Predictions of a model fitted to DFT.

ML-r2SCAN with hybrid band edges run on Ho0.9Ge0.1O1.55 on GaN (remark: a learned potential made the glass; this method failed a lab check; 4f levels left out) finished: ΔE_c (insulator minus the semiconductor) = 1.4 eV
ML-r2SCAN with hybrid band edges run on amorphous In0.9Hf0.1O1.55 on Si (remark: a learned potential made the glass; this method failed a lab check) finished: ΔE_c (insulator minus the semiconductor) = -1.3 eV
ML-r2SCAN with hybrid band edges run on amorphous Bi0.9Ta0.1O1.6 on 4H-SiC (remark: a learned potential made the glass; this method failed a lab check) finished: ΔE_c (insulator minus the semiconductor) = -0.6 eV
ML-r2SCAN with hybrid band edges run on Ti0.5Sc0.5O1.27N0.32 on 4H-SiC (remark: a learned potential made the glass; this method failed a lab check) finished: ΔE_c (insulator minus the semiconductor) = -0.5 eV
ML-r2SCAN with hybrid band edges run on Ga0.7Zr0.3O1.65 on GaN (remark: a learned potential made the glass; this method failed a lab check) finished: ΔE_c (insulator minus the semiconductor) = 0.9 eV
ML-r2SCAN with hybrid band edges run on Hf2La2O7 on single-layer MoTe2 (remark: a learned potential made the glass; this method failed a lab check) finished: ΔE_c (insulator minus the semiconductor) = 2.8 eV
ML-r2SCAN with hybrid band edges run on SiZnO3 on SiGe (remark: a learned potential made the glass; this method failed a lab check) finished: ΔE_c (insulator minus the semiconductor) = 1.4 eV
ML-r2SCAN with hybrid band edges run on Ba0.6Hf0.4O1.4 on Si (remark: a learned potential made the glass; this method failed a lab check) finished: ΔE_c (insulator minus the semiconductor) = 1.3 eV
ML-r2SCAN with hybrid band edges run on GeZrO4 on Ge (remark: a learned potential made the glass; this method failed a lab check) finished: ΔE_c (insulator minus the semiconductor) = 2.1 eV
ML-r2SCAN with hybrid band edges run on Sn0.9Ta0.1O2.05 on single-layer WS2 (remark: a learned potential made the glass; this method failed a lab check) finished: ΔE_c (insulator minus the semiconductor) = -1.5 eV
ML-r2SCAN with hybrid band edges run on Sr0.7Ga0.3O0.99N0.11 on 4H-SiC (remark: a learned potential made the glass; this method failed a lab check) finished: ΔE_c (insulator minus the semiconductor) = -0.5 eV
ML-r2SCAN with hybrid band edges run on Nd0.6Si0.4O1.7 on Ge (remark: a learned potential made the glass; this method failed a lab check; 4f levels left out) finished: ΔE_c (insulator minus the semiconductor) = 3.2 eV